A fitted model's guesses (not first-principles results).

ML-r2SCAN+rVV10 run on zirconium gallium nitride (Zr2GaN) (P63/mmc, hexagonal) finished: shear modulus = 100 GPa